ML-r²SCAN gives Au2GaMg in Pbcn a ρλ figure of merit along the worst transport axis of 18.8 ×10⁻¹⁶ Ω m². ML-r²SCAN gives RuSr2Zn2 in Immm a CIELAB lightness of 78.3. ML-r²SCAN predicts that FeCo2Cu11Sn8 in Fm-3m has an ε2 at 5 eV excluding the intraband (Drude) term of 7.77. ML-r²SCAN predicts that AuCo4Pd5 in P4/mmm has a CIELAB lightness of 84.5. ML-r2SCAN+rVV10 predicts that Ba6Bi2HTe in Fm-3m has an estimated E_gap with SO coupling of 0.00 eV. ML-r2SCAN+rVV10 shifted to the HSE06 gap gives Bi8Br12Cd6S3Te3 in Cmce a direct optical absorption onset E_onset at 10 μm⁻¹ of 2.33 eV. ML-r²SCAN predicts that Al2La3Ni2 in Immm has an electronic DOS g(EF) of 0.81 per eV per atom. ML-r²SCAN predicts that AsCuLi in P4/nmm has a density of 5.34 g/cm3. ML-r2SCAN, of the electrons alone, at long wavelengths predicts that BaSrTe2O6 in Cm has a birefringence of 0.125. ML-r²SCAN gives GePRu5 in P4/mmm an unscreened free-electron (Drude) plasma energy of 4.70 eV. ML-r2SCAN+rVV10 gives a film of magnesium silicon nitride (120) (Pna21) on strontium titanate (100) (Pm-3m) a smallest cross-interface atomic separation of 1.73 Å. ML-r²SCAN gives BC9Mo5Sc4Y5 in P63/mmc a universal anisotropy of 0.165. ML-r²SCAN predicts that Pm2Se4Zn in Pnma has an elastic constant C33 of 82 GPa. ML-r²SCAN gives Ge2IrMg3Sc3 in P-62m a largest principal value of ωp of 3.36 eV. ML-r²SCAN gives NiPrSi in I41md a max. phononic bandgap width of 61 cm⁻¹. ML-r²SCAN gives YCd2Bi5O11 in P21/c (at 300 K) a 50% quantile of the κL-weighted phonon frequency distribution of 32.5 cm⁻¹.